Estimates, from a fitted model

Columns: ML-estimated high-frequency dielectric constant; ML-estimated energy of formation [eV atom⁻¹]
Ca2 Ga12 Mg2 O22 is 3.0 -2.51
SrZn1.6Cd0.4P2 is 9 -0.78
CdH0.8F1.2 is 3.4 -1.42
As5 Er3 Te3 is 18 -1.03
K3PO4 is 2.3 -2.52
copper(II) iodide is 6.9 -0.23
Bi1 Co1 O6 Sc2 is 5.3 -2.56
LuF2.4Cl0.6 is 2.7 -3.95
Ba4Ti3O10 (I4/mmm) is 4.9 -3.38
Rb3Sc0.05Al0.95O3 is 2.7 -2.27
Br1 Li1 O3 is 3.0 -0.74